At the ML-DFT-r2SCAN level, MgAgGa3 [P21/m] shows a reflectance (dip in reflectance) of 74.2 %.
According to ML-DFT-r2SCAN, RhNi<sub>2</sub>Ga<sub>3</sub> [P4/mmm] has a reflectance (dip in reflectance) of 39.6 %.
According to ML-DFT-r2SCAN, Ti<sub>3</sub>ZrC<sub>2</sub>N<sub>2</sub> [R-3m] has a reflectance (dip in reflectance) of 23.8 %.
At the ML-DFT-r2SCAN level, La<sub>3</sub>YMg<sub>2</sub> [P4/mmm] shows a reflectance (dip in reflectance) of 55.6 %.
At the ML-DFT-r2SCAN level, La<sub>3</sub>ZnPt<sub>2</sub>In<sub>3</sub> [P-62m] shows a reflectance (dip in reflectance) of 45.6 %.
At the ML-r2SCAN+rVV10 level, La<sub>2</sub>TeI<sub>2</sub> [R-3m] shows a reflectance (dip in reflectance) of 12.9 %.
According to ML-DFT-r2SCAN, YTiNiN [F-43m] has a reflectance (dip in reflectance) of 38.6 %.
According to ML-r2SCAN+rVV10, Sr<sub>2</sub>Pd<sub>2</sub>SbAs [P-6m2] has a reflectance (dip in reflectance) of 33.9 %.
According to ML-DFT-r2SCAN, SrRhPdIn [R3m] has a reflectance (dip in reflectance) of 45.6 %.
According to ML-DFT-r2SCAN, MnRhGa [P6<sub>3</sub>/mmc] has a reflectance (dip in reflectance) of 46.1 %.
According to ML-DFT-r2SCAN, SrY<sub>2</sub>Rh<sub>2</sub> [P4/mbm] has a reflectance (dip in reflectance) of 48.4 %.
According to ML-DFT-r2SCAN, NdMg<sub>2</sub>Ag [F-43m] has a reflectance (dip in reflectance) of 45.8 %.
According to ML-DFT-r2SCAN, La2Ga2Cu2AgAu [F-43m] has a reflectance (dip in reflectance) of 39.4 %.
At the ML-DFT-r2SCAN level, CaLaNiGe<sub>2</sub>Pd<sub>3</sub> [P-6m2] shows a reflectance (dip in reflectance) of 40.1 %.
According to ML-DFT-r2SCAN, CrInCu [I4mm] has a reflectance (dip in reflectance) of 50.0 %.
At the ML-DFT-r2SCAN level, Zr<sub>2</sub>RuPd [P4/mmm] shows a reflectance (dip in reflectance) of 40.2 %.